A fitted model's guesses

[ML-r2SCAN+rVV10] bilayer HfS2 (group 160) (remark: this method failed a lab check): separation energy per unit area = 0.273 J m-2
[ML-HSE06 with spin–orbit coupling] interface of MgSe₀.₈₁₂₅S₀.₁₈₇₅ with Ga₀.₆₂₅Al₀.₃₇₅As, (001) orientation, at the in-plane lattice constant of In₀.₅Al₀.₅As (remark: this method failed a lab check): conduction band offset ΔE_c (positive if lower in MgS₀.₁₈₇₅Se₀.₈₁₂₅) = -0.35 eV
[ML-r²SCAN] amorphous Al₂O₃–BaTi interface (remark: a learned potential made the glass; this method failed a lab check): effective work function = 3.24 eV
[ML-r²SCAN] Ba₃MgZn₃ (Cmcm): enthalpy of formation = -0.14 eV/atom
[ML-HSE06] Sr₄HfTa₂TiO₁₃ (R-3), (01-12)-oriented surface, from the bulk band edges: ionization potential = 6.47 eV
[ML-r2SCAN+rVV10] GeGa₄S₇ (Pmn2₁): electron effective mass m* = 0.67 m_e
[ML-r²SCAN] Y₃CrS₆ (P6₃/mmc): enthalpy of formation = -2.00 eV/atom
[an ML model of a learned potential] amorphous SiO₂-Y₂O₃-Ta₂O₅-TiO₂ (25.2 mol% Y₂O₃, 14.7 mol% Ta₂O₅ and 7 mol% TiO₂, balance SiO₂): density = 4.65 g/cm³
[ML-r²SCAN] amorphous Ni₆₈Nb₂₅Al₇ (remark: a learned potential made the glass; the modulus is about 15% above a fully relaxed glass's): Young's modulus of elasticity = 138 GPa
[ML-r2SCAN+rVV10] R-3 CaPdF6(01-12) on Pnma Sb2Se3(100) (remark: this method failed a lab check): work of separation per unit area = 0.33 J m-2
[ML-r²SCAN] NaTl₂Rh₃F₁₂ (R-3m): electron effective mass m* = 4.3 m_e
[ML-r²SCAN] CaYbBi₂ (Cmcm): bulk modulus = 38.8 GPa
[ML-r²SCAN] Ti (P6₃/mmc), isolated Ga impurity: heat of solution with respect to the pure elemental solute = -1.15 eV
[ML-RPBE] ZrTa₂N₂ (R-3m), (01-15)-oriented surface: RPBE adsorption energy of CO = -2.01 eV
[ML-r²SCAN] CuAlBPN4 (I-4), (100) surface: surface energy = 2.36 J m-2
[ML-r2SCAN+U] Ba₂BiInO₆ (P4₁2₁2): shear modulus μ = 62 GPa
[ML-r2SCAN with HSE06 band edges] ErAu contact to Si(111) (remark: this method failed a lab check; 4f levels left out): n-SBH = 0.29 eV
[ML-r²SCAN] CoNi₈Zn₃N₃ (Pmmm), neutral N monovacancy (V_N), N-rich: formation enthalpy = 0.30 eV
[ML-HSE06] Ca₂As₇I (P2₁3): estimated electronic band gap = 2.25 eV
[ML-r²SCAN] Tl₂CdGeS₄ (I-42m), (103)-oriented surface, from the bulk band edges: ionization potential = 5.06 eV
[ML-r²SCAN] Hf (P6/mmm), isolated S impurity: heat of solution with respect to the pure elemental solute = -0.55 eV
[an ML model of a dielectric-dependent hybrid with spin–orbit coupling] interface of Sr₀.₅Pb₀.₅Zr₀.₇₅Hf₀.₂₅O₃ with SrTiO₃, (001) orientation, at the in-plane lattice constant of BiScO₃ (remark: this method failed a lab check): valence band offset ΔE_v (positive if lower in SrTiO₃) = 0.49 eV
[ML-r²SCAN] Y₆Ge₃SeS₂ (C2/m), paired Ge-on-Y and Y-on-Ge antisites, charge: 0: antisite pair formation energy (nearby sites) = 7.66 eV
[ML-r2SCAN+rVV10 with HSE06 band edges] orthorhombic InPO₄(011)/cubic AlP(110) interface: valence band offset ΔE_v (positive if lower in AlP) = -2.20 eV
[ML-r2SCAN+rVV10] Rb₂In₄Se₇ (P-3), at 300 K: isotopically pure κ_ph = 0.54 W/mK
[ML-r2SCAN, with HSE06's ε∞] CdSb2O6 (P-1): static dielectric constant = 10.6
[ML-HSE06] Hf2CdN2Se2 (P42/nmc): estimated electronic band gap = 1.94 eV
[ML-r2SCAN+rVV10] BaLaAgS₃ (Pnma): estimated electronic band gap = 2.01 eV
[ML-r2SCAN+rVV10 with HSE06 band edges] orthorhombic MgSiN₂(010) with a tetragonal BaNb₄O₆(001) overlayer (remark: this method failed a lab check): n-SBH = 3.06 eV
[ML-r²SCAN] a-SiO₂/(Ga,Sc)O_x/a-HfO₂ (Ga:Sc = 75:25 in the interlayer) (remark: a learned potential made the glass; this method failed a lab check; the HfO2 is largely crystalline): ΔV_th = 0.048 V
[ML-r2SCAN+U] YbCrTeO6 (Cc) (remark: without LO-TO splitting): ω_max(Γ) = 743 cm⁻¹
[ML-r2SCAN+rVV10] Pnma SrZrO3(010) on I-4 Cu2ZnSnS4(100) (remark: this method failed a lab check): work of separation per unit area = 0.56 J m-2